BiIrSe (P2₁3, No. 198), neutral vacancy on the Se sublattice, Se-rich | ML-r²SCAN | defect formation energy without geometry optimisation: 3.91 eV